Zr8Zn2In (C2/m) was studied in ML-r2SCAN, where its 12 component of the elastic stiffness tensor in Voigt notation equals 77 GPa. Within ML-r2SCAN shifted to the HSE06 gap, KCoYS3 (P2_1/m) is found to have an estimated optical absorption onset relative to E_g of 0.134 eV. Y3CrN3 (Cmcm) was studied in ML-r2SCAN, where its average interband ε₂ between 800 and 2500 nm equals 10.6. The (001) face of CaGaH5 (Pnma) was studied in ML-r2SCAN, where its occupied surface-state energy relative to the VBM equals 0.326 eV. La4YMg6Ti (P2_1/c) was studied in ML-r2SCAN (remark: probably metallic, and in good metals electrons carry most of the heat), where its minimum lattice thermal conductivity equals 0.484 W m-1 K-1. Within ML-r2SCAN, Mg2Zr3Al3SiAu6 (P3m1) is found to have a cohesion energy calculated with SO coupling of 4.47 eV atom⁻¹. Y28Sc7Te14As3C14Se6 (P3m1) was studied in ML-r2SCAN with spin–orbit coupling, where its energy separation of the spin-split valence bands equals 0.01 meV. Within ML-r2SCAN, Ba2MnRh4As3 (P-4m2) is found to have a √⟨v_F²⟩ of 2.65 ×10⁵ m/s. Within ML-r2SCAN, Pt9Ag17Al (R3m) is found to have a lowest Drude plasma frequency of 4.33 eV. Within ML-r2SCAN+U, ScNi2O4 (C2/c) is found to have a 33 component of the elastic stiffness tensor in Voigt notation of 296 GPa. Within ML-r2SCAN, Sr2Pd3CuAl4 (P-4m2) is found to have a bulk modulus divided by modulus of rigidity of 3.88. Nb4CrIn (P4/mcc) was studied in ML-r2SCAN, where its maximum integrated spin magnetization within an atomic sphere equals 1.78 μB. Rb3GaSi2GeRh2Se12 (C2/m) was studied in ML-HSE06, where its estimated spin-orbit-corrected direct band-gap energy equals 2.14 eV. Within ML-r2SCAN, AgCo5Se8 (Cm) is found to have a ρ_0λ product of 99 ×10⁻¹⁶ Ω m². SrCaSb2Pt2S4F10 (P2_1) was studied in ML-r2SCAN+rVV10 and HSE06, where its sub-gap reflectivity R equals 0.104. Within ML-r2SCAN+rVV10, NaCl-type sodium hydride is found to have a vib. free energy (1000 K) of -179 meV/atom.